Calculated results with some random noise added

According to approximate HSE, the W–Si complex (W(Hf)–Si(Hf)) in m-HfO2 has a transition level above valence band (0/-1) of 4.57 eV.

At the approximate HSE level, the Ge–Ge complex (Ge(Si)–Ge(Si)) in beta-Si3N4 shows a binding energy (positive if they attract) (Ge_Si(0) + Ge_Si(0) → Ge_Si–Ge_Si(0)) of 0.09 eV.

At the approximate HSE level, C on O's site next to Hf on Ga's site in beta-Ga2O3 (space group C2/m) (remark: the host may rearrange around C_O–Hf_Ga(+2)) shows a binding energy (positive if they attract) (C_O(+1) + Hf_Ga(+1) → C_O–Hf_Ga(+2)) of -0.49 eV.

According to approximate HSE, the Ni–S complex (Ni(i)–S(Si)) in Si has a transition level above valence band (+2/+1) of 0.67 eV.

According to approximate HSE, the C–Al complex (C(Si)–Al(Si)) in 3C-SiC has a transition level above valence band (0/-1) of 0.49 eV.

According to approximate HSE, the Ta–Al complex (Ta(Hf)–Al(Zr)) in HfZrO4 (space group No. 7) (ordered alloy) (remark: some electrons of Al_Zr–Ta_Hf(-3) may be the host's own) has a transition level above valence band (-2/-3) of 5.24 eV.

At the approximate HSE level, the Y–Hf complex (Y(Al)–Hf(Al)) in corundum (Al2O3) (remark: some electrons of Hf_Al–Y_Al(-3) may be the host's own; some electrons of Hf_Al(-2) may be the host's own) shows a binding energy (positive if they attract) (Fermi level at the conduction band's bottom) of 1.46 eV.

According to approximate HSE, the Ti–La complex (Ti(Hf)–La(Hf)) in zircon-type HfSiO4 has a binding energy (positive if they attract) (between neutral defects) of 1.05 eV.

At the approximate r²SCAN level, Be interstitial migration in GaN (q=+2) shows a migration barrier (within the (0 0 1) plane) of 1.04 eV.